# Neural-network predictions for materials that may not exist (not calculations)

Q: What does ML-r2SCAN+rVV10 give for the Sb (0001)/LaScO3 (010) interface (remark: this method failed a lab check)?
A: The contact angle θ is 4 degrees.

Q: What does ML-r2SCAN+rVV10 give for the CoAl (110)/PdCoO2 (01−11) interface (remark: this method failed a lab check)?
A: The contact angle θ is 88 degrees.

Task: estimate the ML-r2SCAN+rVV10 result for the Zn (0001)/MoB (110) interface (remark: this method failed a lab check).
Answer: contact angle θ 0 degrees

Task: estimate the ML-r2SCAN+rVV10 result for the Sb (0001)/RuB2 (210) interface (remark: this method failed a lab check).
Answer: contact angle θ 0 degrees

Task: estimate the ML-r2SCAN+rVV10 result for the Zn (0001)/W-terminated WC (0001) interface (remark: this method failed a lab check).
Answer: contact angle θ 0 degrees

Task: estimate the ML-r2SCAN+rVV10 result for the Ru (0001)/TaN-terminated Ta2N (−12−11) interface (remark: this method failed a lab check).
Answer: contact angle θ 58 degrees

Task: estimate the ML-r2SCAN+rVV10 result for Pt(111) on CaF2(110) (fluorite structure) (remark: this method failed a lab check).
Answer: contact angle θ 137 degrees

Task: estimate the ML-r2SCAN+rVV10 result for Co(0001) on TiO2(001) (anatase structure) (remark: this method failed a lab check).
Answer: contact angle θ 115 degrees

Q: What does ML-r2SCAN+rVV10 give for the Pt3Sn (111)/ε-TaN-type TaN (10−11) interface (remark: this method failed a lab check)?
A: The contact angle θ is 29 degrees.

Task: estimate the ML-r2SCAN+rVV10 result for the Au (001)/LaScO3 (001) interface (remark: this method failed a lab check).
Answer: contact angle θ 107 degrees

Q: What does ML-r2SCAN+rVV10 give for Co(0001) on NaTaO3(010) (orthorhombic perovskite structure) (remark: this method failed a lab check)?
A: The contact angle θ is 135 degrees.

Q: What does ML-r2SCAN+rVV10 give for Au(111) on Ta2C(0001) (anti-CdI2 structure) (remark: this method failed a lab check)?
A: The contact angle θ is 0 degrees.

Q: What does ML-r2SCAN+rVV10 give for RuAl(110) on In2O3(11−20) (corundum structure) (remark: this method failed a lab check)?
A: The contact angle θ is 98 degrees.

Q: What does ML-r2SCAN+rVV10 give for the Sb (0001)/Hf-terminated SrHfO3 (010) interface (remark: this method failed a lab check)?
A: The contact angle θ is 57 degrees.

Task: estimate the ML-r2SCAN+rVV10 result for the Al (111)/V-terminated V2AlC (0001) interface (remark: this method failed a lab check).
Answer: contact angle θ 1 degrees

Task: estimate the ML-r2SCAN+rVV10 result for the In (101)/Pt-terminated PtCoO2 (0001) interface (remark: this method failed a lab check).
Answer: contact angle θ 0 degrees